Predictions of a model fitted to DFT for possibly hypothetical materials (not calculations)

We ran ML-r²SCAN+rVV10 with HSE06 band edges on Pnma SrCaSn(100) on Pnma MoO3(100) and found that its valence-band edge of SrCaSn above that of MoO3 is 3.0 eV.
We ran ML-PBEsol+U on CaNb2W2O7 (space group Cm, no. 8) and found that its static εr is 18.
We ran ML-r²SCAN+rVV10 with HSE06 band edges on Ra-site K (K_Ra) in Ra3Si4P6 (space group P21/m, no. 11) (at the chemical potential limit most favorable to the defect) (remark: further charges may be stable) and found that its E_form (EF at midgap) is 0.1 eV.
When the Al–Cu antisite pair in CuAl (space group Pnma, no. 62) (charge: 0) is calculated with ML-r²SCAN, the site-exchange energy for two neighboring atoms is 1.2 eV.
We ran an ML model of the study of adsorption in HSE06+D4 (starting from r²SCAN's structures) on the Ti12Al5Cu2Pt5 (010) surface (space group Cmmm, no. 65) and found that its ΔE_H* (HSE06+D4) is -0.9 eV.
We ran ML-r²SCAN on La2Cu3Al9 (space group C2/c) and found that its Drude plasma energy ħΩ_p is 3.2 eV.
When the InP(001)/La5Si3 interface is calculated with ML-r²SCAN with HSE06 band edges (remark: this method failed a lab check), the φBn is 0.1 eV.
When MgMn3C (space group Pm-3m, no. 221) is calculated with ML-r²SCAN, the Drude plasma energy ħΩ_p is 2.8 eV.
We ran ML-r²SCAN+rVV10 on the Zn–Cd antisite pair in Zn2Cd2Te6S (space group P-42m, no. 111) (charge: 0) and found that its site-exchange energy for two neighboring atoms is -0.1 eV.
We ran ML-r²SCAN on magnesium silicon boron oxynitride glass (Mg0.51Si0.38B0.11O1.211N0.15) (remark: a learned potential made the glass) and found that its εs is 8.
We ran ML-r²SCAN on amorphous SiO2/HfO2 with an oxide layer of 75% W and 25% Ta (remark: a learned potential made the glass; this method failed a lab check; the HfO2 is largely crystalline) and found that its threshold voltage shift is -0.22 V.
We ran ML-r²SCAN+rVV10 on the AuIn2(111)–1L SnO interface and found that its unrelaxed W_sep is 0.4 J/m^2.
We ran ML-r²SCAN+rVV10 with HSE06 band edges on cubic La2O3(110) deposited on tetragonal AcOCl(001) and found that its valence-band edge of La2O3 above that of AcOCl is 1.7 eV.
When P-3m1 La2O3(0001) on P21/m ZrS3(001) is calculated with ML-r²SCAN+rVV10 with HSE06 band edges, the valence-band edge of La2O3 above that of ZrS3 is 0.4 eV.
We ran ML-r²SCAN on Y2ScGa6 (space group P6/mmm, no. 191) and found that its Drude plasma energy ħΩ_p is 4.5 eV.
When Pr2Si2S7 (space group P21/c, no. 14) is calculated with ML-r²SCAN, the electron effective mass is 1.6 m_e.
When the Al–Sb antisite pair in Al2GeSb2 (space group P3m1, no. 156) (charge: 0) is calculated with ML-r²SCAN, the site-exchange energy for two neighboring atoms is 1.6 eV.
We ran ML-HSE06 + SOC on Mg0.25Zn0.75O/Al0.875In0.125N, strained to ZnO (0001) (remark: this method failed a lab check) and found that its conduction-band edge of Al0.875In0.125N above that of Mg0.25Zn0.75O is 0.7 eV.
We ran ML-r²SCAN+rVV10 on the Pb(110)–1L MoSSe (S side down) interface and found that its unrelaxed W_sep is 0.5 J/m^2.
When the TiTaNb2C4 (111) surface (space group P2/m, no. 10) is calculated with ML-RPBE, the N adsorption energy (RPBE) is 0.2 eV.
We ran ML-r²SCAN on the a-SiO2/a-HfO2 interface with WO_x interlayer (W dose 3.6×10¹⁴ cm⁻²) (remark: a learned potential made the glass; this method failed a lab check; the HfO2 is largely crystalline) and found that its threshold voltage shift is -0.22 V.
When a neutral Br vacancy (V_Br) in TbBr (space group R-3m, no. 166) (under bromine-rich conditions) is calculated with ML-r²SCAN+rVV10, the ΔEf is 3.7 eV.
When the GaFeSe2Cl2 (001) surface (space group P1, no. 1) is calculated with ML-r²SCAN+rVV10, the surface energy σ is 0.1 J/m^2.
We ran ML-r²SCAN on Nb2GaC (space group R3m, no. 160) and found that its electrical resistivity at 300 K is 21 μΩ·cm.
We ran ML-r²SCAN+rVV10 with HSE06 band edges on Fm-3m Co(111) on I41/a BaMoO4(001) (remark: this method failed a lab check) and found that its φBn is 1.1 eV.
We ran ML-r²SCAN on FeCr2In3 (space group Pmma, no. 51) and found that its shear modulus is 42 GPa.
We ran an ML model of a dielectric-dependent hybrid + SOC on KNbO3/Sr0.5Pb0.5Zr0.25Hf0.75O3, strained to Ba0.5Pb0.5TiO3 (001) (remark: this method failed a lab check) and found that its conduction-band edge of Sr0.5Pb0.5Zr0.25Hf0.75O3 above that of KNbO3 is 2.0 eV.
We ran ML-HSE06 + SOC on In0.1875Ga0.8125As/GaAs, strained to Al0.9375Ga0.0625As (110) (remark: this method failed a lab check) and found that its conduction-band edge of GaAs above that of In0.1875Ga0.8125As is 0.1 eV.
When C4H6N7LiHg2 (space group P21/c) is calculated with ML-r²SCAN+rVV10, the effective hole mass is 2.7 m_e.
We ran ML-r²SCAN on AcAlN2 (space group P21/c, no. 14) (remark: without LO-TO splitting) and found that its highest optical phonon frequency at Γ is 777 cm-1.
When Tl2PbZn(NO2)6 (space group Fmmm, no. 69) is calculated with ML-r²SCAN and HSE06, the high-frequency dielectric constant ε∞ is 3.3.
We ran ML-r²SCAN on Ca4Hf16V4W3C9N12 (space group Pm, no. 6) and found that its shear modulus is 151 GPa.